According to ML-r²SCAN on a learned potential's paths, Pt hopping between interstitial positions in La2Pt8Ge (Amm2) (path: the easiest) has a diffusion energy barrier of 1.06 eV.
According to ML-HSE06 on a learned potential's paths, migration of the In vacancy in In4As2Se3 (P21) (ion charge: 2, path: the easiest) has a diffusion energy barrier of 0.97 eV.
According to ML-HSE06 on a learned potential's paths, migration of the O vacancy in RbLiCd3O4 (Cm) (ion charge: -2, path: the easiest) has a diffusion energy barrier of 0.83 eV.
According to ML-HSE06 on a learned potential's paths, Mg migration by the interstitial mechanism in Mg3CdTe4 (P-43m) (charge: 2, path: the easiest) has a diffusion energy barrier of 0.77 eV.
According to ML-r²SCAN on a learned potential's paths, migration of the O vacancy in BiGa2O6 (P42/mnm) (path: the easiest) has a diffusion energy barrier of 0.96 eV.
At the ML-HSE06 on a learned potential's paths level, Ni hopping between interstitial positions in NiCa7O8 (P3m1) (ion charge: 2, path: the easiest) shows a diffusion energy barrier of 1.10 eV.
According to ML-r²SCAN on a learned potential's paths, migration of the O vacancy in SrTa2O6 (Pnma) (ion charge: -2, path: the easiest) has a diffusion energy barrier of 0.90 eV.
At the ML-HSE06 on a learned potential's paths level, migration of the Eu vacancy in Eu4OCl6 (P63mc) (ion charge: 2, path: the easiest) shows a diffusion energy barrier of 1.72 eV.
According to ML-HSE06 on a learned potential's paths, Ba migration by the interstitial mechanism in Ba2Mn2OSe2F2 (I4/mmm) (charge: 2, path: the easiest) has a diffusion energy barrier of 0.70 eV.
According to ML-r²SCAN on a learned potential's paths, migration of the Mg vacancy in ordered MgSe0.2S0.8 (I4/mmm) (ion charge: 1, path: the easiest) has a diffusion energy barrier of 1.04 eV.
At the ML-r²SCAN on a learned potential's paths level, migration of the O vacancy in Ac2O3 (Cmcm) (ion charge: 2, path: the easiest) shows a diffusion energy barrier of 0.48 eV.
At the ML-r²SCAN on a learned potential's paths level, migration of the Ba vacancy in BaY2TiO6 (Cmc21) (ion charge: 2, path: the easiest) shows a diffusion energy barrier of 1.61 eV.
According to ML-r²SCAN on a learned potential's paths, migration of the C vacancy in C6WO12 (R-3) (ion charge: 3, path: the easiest) has a diffusion energy barrier of 1.39 eV.
At the ML-r²SCAN on a learned potential's paths level, Be hopping between interstitial positions in Be3VN3 (P-6m2) (ion charge: 2, path: the easiest) shows a diffusion energy barrier of 0.76 eV.
According to ML-HSE06 on a learned potential's paths, Pt hopping between interstitial positions in PtS (I-4c2) (ion charge: 2, path: the easiest) has a diffusion energy barrier of 0.82 eV.
At the ML-r²SCAN on a learned potential's paths level, migration of the Ba vacancy in Ba2HfO4 (P-3m1) (ion charge: 2, path: the easiest) shows a diffusion energy barrier of 1.11 eV.
At the ML-r²SCAN on a learned potential's paths level, Mg migration by the interstitial mechanism in LaMg9Nb3 (C2/m) (path: the easiest) shows a diffusion energy barrier of 0.17 eV.
According to ML-HSE06 on a learned potential's paths, Na hopping between interstitial positions in Na3AsS4 (P-43n) (ion charge: 1, path: the easiest) has a diffusion energy barrier of 0.16 eV.
At the ML-HSE06 on a learned potential's paths level, Mg migration by the interstitial mechanism in Mg8Zn24Se28SO3 (Cc) (charge: 2, path: the easiest) shows a diffusion energy barrier of 0.97 eV.
At the ML-r²SCAN on a learned potential's paths level, Nb migration by the interstitial mechanism in VNb (Cmcm) (path: the easiest) shows a diffusion energy barrier of 0.25 eV.
At the ML-HSE06 on a learned potential's paths level, F hopping between interstitial positions in (NO)(PF6) (Cc) (ion charge: -1, path: the easiest) shows a diffusion energy barrier of 0.28 eV.
At the ML-r²SCAN on a learned potential's paths level, Al migration by the interstitial mechanism in La2NiAl10 (I4/mmm) (path: the easiest) shows a diffusion energy barrier of 0.59 eV.
At the ML-HSE06 on a learned potential's paths level, migration of the O vacancy in SrAl2O4 (P21/c) (ion charge: -2, path: the easiest) shows a diffusion energy barrier of 0.76 eV.
At the ML-r²SCAN on a learned potential's paths level, migration of the Mg vacancy in SrMgGe2P4 (I-42d) (ion charge: 2, path: the easiest) shows a diffusion energy barrier of 0.77 eV.